{"formula": "K8C2I3Br3 (01-12) surface", "sg": "No. 166", "xc": "ML-r2SCAN", "surface energy per unit area [J/m^2]": 0.17}
{"formula": "Ag5Bi2RuAu2O11", "sg": "Pna21", "xc": "ML-r2SCAN", "mean κ_lat at 300 K with no phonon–isotope scattering (r2SCAN phonon BTE) [W m⁻¹ K⁻¹]": 1.03}
{"formula": "CuMgAs4O12", "sg": "No. 15", "case": "at 300 K", "xc": "ML-r2SCAN", "κ_L (isotopically pure) [W m⁻¹ K⁻¹]": 3.16}
{"formula": "SrLaNaS3 (1 0 0) surface", "sg": "No. 12", "xc": "ML-r2SCAN", "VBM depth below vacuum [eV]": 5.12}
{"formula": "Lu2RhN3 (1 0 1) surface", "sg": "No. 71", "xc": "ML-r2SCAN", "E_vac − E_F [eV]": 3.15}
{"formula": "crystalline Mo3In–amorphous ZrO2 interface", "xc": "ML-r2SCAN", "remark": "a learned potential made the glass", "work of adhesion W_ad for rigid separation [J/m^2]": 1.85}
{"formula": "MgCu2HgPo3Te3S7", "sg": "Cm", "case": "temperature: 300", "xc": "ML-r2SCAN", "mean κ_lat at 300 K with no phonon–isotope scattering (r2SCAN phonon BTE) [W m⁻¹ K⁻¹]": 0.82}
{"formula": "In in Mo at 450 K", "xc": "ML-r2SCAN", "Gibbs energy of GB segregation [eV]": -0.95}